Machine-learning estimates, not calculations

[ML-HSE06] InGaZnO₄ (IGZO) [#10], iron–scandium defect pair (Feᵢ–Sc_Ga), ordered arrangement of the alloy atoms: binding energy E_b (energy cost of separating the pair) for (Sc_Ga–Feᵢ) (q = +2) from Sc_Ga (q = 0) + Feᵢ (q = +2) = 0.19 eV
[ML-HSE06] beta-silicon nitride, titanium–arsenic defect pair (TiSi–AsN): binding energy E_b (energy cost of separating the pair) for (As_N–Ti_Si) (q = +1) from As_N (q = +1) + Ti_Si (q = 0) = 0.46 eV
[ML-estimated HSE06] GaN (gallium nitride), hydrogen–strontium defect pair (Hᵢ–Sr_Ga): binding energy E_b (energy cost of separating the pair) for (Sr_Ga–Hᵢ) (q = +1) from Sr_Ga (q = 0) + Hᵢ (q = +1) = 1.04 eV
[surrogate HSE06] monoclinic zirconia, manganese–carbon defect pair (MnZr–CO): binding energy E_b (energy cost of separating the pair) for (C_O–Mn_Zr) (q = -4) from C_O (q = -2) + Mn_Zr (q = -2) = -1.05 eV
[surrogate HSE06] monoclinic HfO2 [P21/c], Ca on Hf's site next to interstitial Ni: binding energy E_b (energy cost of separating the pair) for (Ca_Hf–Niᵢ) (q = +2) from Ca_Hf (q = 0) + Niᵢ (q = +2) = 1.02 eV
[ML-HSE06] beta-gallium oxide [#12], tungsten–lanthanum defect pair (WGa–LaGa): binding energy E_b (energy cost of separating the pair) for (La_Ga–W_Ga) (q = +1) from La_Ga (q = 0) + W_Ga (q = +1) = 0.09 eV
[ML-estimated HSE06] 4H-silicon carbide [#186], magnesium–bismuth defect pair (MgC–BiSi): binding energy E_b (energy cost of separating the pair) for (Bi_Si–Mg_C) (q = -1) from Bi_Si (q = +1) + Mg_C (q = -2) = 1.8 eV
[ML-estimated HSE06] h-boron nitride [#194], carbon–arsenic defect pair (CN–AsN): binding energy E_b (energy cost of separating the pair) for Fermi energy at mid-gap = 0.19 eV
[ML-HSE06] GaAs (gallium arsenide), silicon–fluorine defect pair (SiGa–FAs): binding energy E_b (energy cost of separating the pair) for (F_As–Si_Ga) (q = +3) from F_As (q = +2) + Si_Ga (q = +1) = -0.27 eV
[estimated HSE06] ZnTe (zinc telluride), nickel–nitrogen defect pair (Niᵢ–N_Te): binding energy E_b (energy cost of separating the pair) for (N_Te–Niᵢ) (q = +1) from N_Te (q = -1) + Niᵢ (q = +2) = 0.99 eV
[ML-predicted HSE06] A-type lanthanum oxide, silicon–chlorine defect pair (SiO–ClO): binding energy E_b (energy cost of separating the pair) for (Cl_O–Si_O) (q = 0) from Cl_O (q = +1) + Si_O (q = -1) = 0.52 eV
[ML-predicted HSE06] tetragonal strontium titanate [#140], pair made of vanadium at an interstitial site and a molybdenum dopant on a titanium site: binding energy E_b (energy cost of separating the pair) for Fermi level at the host's own trapped hole's level = -0.12 eV
[ML-HSE06] Si (silicon), silicon–nitrogen defect pair (Siᵢ–N_Si): binding energy E_b (energy cost of separating the pair) for (N_Si–Siᵢ) (q = -1) from N_Si (q = -1) + Siᵢ (q = 0) = 3.81 eV
[ML-estimated HSE06] diamond-cubic Ge [Fd-3m], interstitial Cr next to interstitial F: binding energy E_b (energy cost of separating the pair) for neutral pair from neutral constituents = 1.39 eV
[ML-estimated HSE06] alpha-Al2O3 [R-3c], Ta on Al's site next to interstitial Cu: binding energy E_b (energy cost of separating the pair) for (Ta_Al–Cuᵢ) (q = +5) from Ta_Al (q = +2) + Cuᵢ (q = +3) = -1.97 eV
[surrogate HSE06] InP (indium phosphide), boron–arsenic defect pair (BIn–AsIn): binding energy E_b (energy cost of separating the pair) for (As_In–B_In) (q = +2) from As_In (q = +2) + B_In (q = 0) = 0.03 eV
[ML-predicted HSE06] wurtzite ZnO [P63mc], interstitial Co next to interstitial Zn: binding energy E_b (energy cost of separating the pair) for neutral pair from neutral constituents = -0.32 eV
[ML-predicted HSE06] wurtzite AlN [P63mc], Si on N's site next to Y on Al's site: binding energy E_b (energy cost of separating the pair) for (Si_N–Y_Al) (q = +1) from Si_N (q = +1) + Y_Al (q = 0) = 0.32 eV
[ML-predicted HSE06] hafnon (hafnium silicate), zirconium–molybdenum defect pair (ZrSi–MoSi): binding energy E_b (energy cost of separating the pair) for (Mo_Si–Zr_Si) (q = -1) from Mo_Si (q = -1) + Zr_Si (q = 0) = 0.26 eV
[ML-predicted HSE06] alpha-quartz silica [#154], barium–arsenic defect pair (BaSi–AsSi): binding energy E_b (energy cost of separating the pair) for Fermi energy at the valence band edge = -0.17 eV
[ML-estimated HSE06] alpha-quartz GeO2 [P3121], P on Ge's site next to interstitial Cl: binding energy E_b (energy cost of separating the pair) for (P_Ge–Clᵢ) (q = 0) from P_Ge (q = +1) + Clᵢ (q = -1) = 1.22 eV
[ML-estimated HSE06] zinc-blende ZnS [F-43m], Ba on Zn's site next to Y on Zn's site: binding energy E_b (energy cost of separating the pair) for (Ba_Zn–Y_Zn) (q = +1) from Ba_Zn (q = 0) + Y_Zn (q = +1) = 0.08 eV
[ML-estimated HSE06] MgO (magnesium oxide), sodium–niobium defect pair (Naᵢ–Nb_Mg): binding energy E_b (energy cost of separating the pair) for Fermi energy at the conduction band edge = 0.58 eV
[surrogate HSE06] GaSb (gallium antimonide), nickel–silicon defect pair (Niᵢ–Si_Sb): binding energy E_b (energy cost of separating the pair) for Fermi energy at the conduction band edge = 0.2 eV
[ML-predicted HSE06] C-type yttrium oxide, pair made of vanadium at an interstitial site and a hafnium dopant on an yttrium site: binding energy E_b (energy cost of separating the pair) for Fermi energy at mid-gap = -0.38 eV
[ML-HSE06] Si2N2O [Cmc21], Nb on Si's site next to interstitial Cl: binding energy E_b (energy cost of separating the pair) for (Nb_Si–Clᵢ) (q = +1) from Nb_Si (q = +1) + Clᵢ (q = 0) = 0.88 eV